Approximate values from a learned model for known or invented materials (not simulated directly).

## orthorhombic K<sub>2</sub>Se<sub>3</sub>(110) covered by cubic LuRh<sub>2</sub>(100), coincidence cell 2
ML-r²SCAN+rVV10 with HSE06 band edges results
remark: this method failed a lab check
electron barrier: 0.8 eV

## amorphous W44Sn36Ga20 oxide
ML-r²SCAN+rVV10 results
remark: a learned potential made the glass
density: 5.9 g/cm³

## Ga in the Ir matrix (T = 600 K)
ML-r2SCAN meta-GGA results
free energy of segregation to grain boundaries: -0.4 eV

## amorphous K<sub>0.6</sub>B<sub>0.3</sub>Si<sub>0.1</sub>O<sub>0.95</sub>
ML-r²SCAN with HSE06's shift results
remark: a learned potential made the glass; this method failed a lab check
estimated Tauc gap: 5.1 eV

## Sn(100) on YOF(0001) (rhombohedral oxyfluoride structure)
ML-r²SCAN+rVV10 with HSE06 band edges results
electron barrier: 3.1 eV

## Ba<sub>2</sub>Pd<sub>2</sub>Au intermetallic [Immm, No. 71]
ML-r2SCAN meta-GGA results
resistivity at 300 K: 29 μΩ cm

## Si(111)–Ti<sub>3</sub>SiC<sub>2</sub> interface, with Sn segregated at the interface
ML-r²SCAN with HSE06 band edges results
remark: this method failed a lab check
electron barrier: 0.4 eV

## amorphous Te<sub>0.36</sub>Ge<sub>0.33</sub>Ga<sub>0.21</sub>Si<sub>0.1</sub>
ML-r²SCAN+D3 results
remark: a learned potential made the glass
estimated gap without tail states: 1.2 eV